Nb₂AsS₁₀ (P2₁2₁2, #18) / ML-r2SCAN+rVV10 / energy separation ΔE to the next valence band 0.002 eV
RbPbBiCl₆ (P3̄1c, #163) / ML-r2SCAN+rVV10 / energy separation ΔE to the next valence band 0.000 eV
GaCrTe₃ (P2₁/m, #11) / ML-r2SCAN+rVV10 / energy separation ΔE to the next valence band 0.115 eV
Cs₆Te₂O₉ (C2/c, #15) / ML-r2SCAN / energy separation ΔE to the next valence band 0.000 eV